Formula; Method; Remark; Change in threshold voltage [V]
a-SiO₂/(Bi,Mg)Ox/a-HfO₂ (Bi:Mg = 50:50 in the interlayer); ML-r²SCAN; "a learned potential made the glass; this method failed a lab check; the HfO2 is largely crystalline"; -0.59
a-SiO₂/(U,Cs)Ox/a-HfO₂ (U:Cs = 75:25 in the interlayer); ML-r²SCAN; "a learned potential made the glass; this method failed a lab check; the HfO2 is largely crystalline"; -0.55
a-SiO₂/(P,Pa)Ox/a-HfO₂ (P:Pa = 75:25 in the interlayer); ML-r²SCAN; "a learned potential made the glass; this method failed a lab check; the HfO2 is largely crystalline"; -0.56
a-SiO₂/(Zr,Ba)Ox/a-HfO₂ (Zr:Ba = 75:25 in the interlayer); ML-r²SCAN; "a learned potential made the glass; this method failed a lab check; the HfO2 is largely crystalline"; -0.53
amorphous SiO2/HfO2 with an oxide layer of 75% Al and 25% Pr; ML-r²SCAN; "a learned potential made the glass; this method failed a lab check; the HfO2 is largely crystalline"; -0.14
amorphous SiO2/HfO2 with an oxide layer of 50% La and 50% Gd; ML-r²SCAN; "a learned potential made the glass; this method failed a lab check; the HfO2 is largely crystalline"; -0.56
amorphous SiO2/HfO2 with an oxide layer of 75% Ac and 25% Ba; ML-r²SCAN; "a learned potential made the glass; this method failed a lab check; the HfO2 is largely crystalline"; -0.83
amorphous SiO2/HfO2 with an oxide layer of 50% Ca and 50% Zr; ML-r²SCAN; "a learned potential made the glass; this method failed a lab check; the HfO2 is largely crystalline"; -0.49
a-SiO₂/(Gd,Pr)Ox/a-HfO₂ (Gd:Pr = 50:50 in the interlayer); ML-r²SCAN; "a learned potential made the glass; this method failed a lab check; the HfO2 is largely crystalline"; -0.54
a-SiO₂/(Lu,Ba)Ox/a-HfO₂ (Lu:Ba = 75:25 in the interlayer); ML-r²SCAN; "a learned potential made the glass; this method failed a lab check; the HfO2 is largely crystalline"; -0.58
amorphous SiO2/HfO2 with an oxide layer of 75% Sr and 25% Ta; ML-r²SCAN; "a learned potential made the glass; this method failed a lab check; the HfO2 is largely crystalline"; -0.93
a-SiO₂/(Pb,Mg)Ox/a-HfO₂ (Pb:Mg = 75:25 in the interlayer); ML-r²SCAN; "a learned potential made the glass; this method failed a lab check; the HfO2 is largely crystalline"; -0.82
amorphous SiO2/HfO2 with an oxide layer of 75% Ho and 25% Nb; ML-r²SCAN; "a learned potential made the glass; this method failed a lab check; the HfO2 is largely crystalline"; -0.23
a-SiO₂/(Li,Sr)Ox/a-HfO₂ (Li:Sr = 50:50 in the interlayer); ML-r²SCAN; "a learned potential made the glass; this method failed a lab check; the HfO2 is largely crystalline"; -1.05
a-SiO₂/(Ge,Yb)Ox/a-HfO₂ (Ge:Yb = 50:50 in the interlayer); ML-r²SCAN; "a learned potential made the glass; this method failed a lab check; the HfO2 is largely crystalline"; -0.12
a-SiO₂/(Al,Hg)Ox/a-HfO₂ (Al:Hg = 75:25 in the interlayer); ML-r²SCAN; "a learned potential made the glass; this method failed a lab check; the HfO2 is largely crystalline"; -0.34
a-SiO₂/(Nb,Tl)Ox/a-HfO₂ (Nb:Tl = 50:50 in the interlayer); ML-r²SCAN; "a learned potential made the glass; this method failed a lab check; the HfO2 is largely crystalline"; -0.64
a-SiO₂/(Ho,Zr)Ox/a-HfO₂ (Ho:Zr = 50:50 in the interlayer); ML-r²SCAN; "a learned potential made the glass; this method failed a lab check; the HfO2 is largely crystalline"; -0.21
amorphous SiO2/HfO2 with an oxide layer of 75% Eu and 25% Tm; ML-r²SCAN; "a learned potential made the glass; this method failed a lab check; the HfO2 is largely crystalline"; -0.38
a-SiO₂/(B,Ca)Ox/a-HfO₂ (B:Ca = 50:50 in the interlayer); ML-r²SCAN; "a learned potential made the glass; this method failed a lab check; the HfO2 is largely crystalline"; -0.60
amorphous SiO₂/HfO₂ with a mixed-oxide dipole layer (50% Al, 50% La, 10.9×10¹⁴ cations/cm²); ML-r²SCAN; "a learned potential made the glass; this method failed a lab check; the HfO2 is largely crystalline"; -0.35
a-SiO₂/(Cs,Nb)Ox/a-HfO₂ (Cs:Nb = 75:25 in the interlayer); ML-r²SCAN; "a learned potential made the glass; this method failed a lab check; the HfO2 is largely crystalline"; -1.73
a-SiO₂/(Sn,Ta)Ox/a-HfO₂ (Sn:Ta = 75:25 in the interlayer); ML-r²SCAN; "a learned potential made the glass; this method failed a lab check; the HfO2 is largely crystalline"; -0.09
a-SiO₂/(Na,Mo)Ox/a-HfO₂ (Na:Mo = 75:25 in the interlayer); ML-r²SCAN; "a learned potential made the glass; this method failed a lab check; the HfO2 is largely crystalline"; -1.40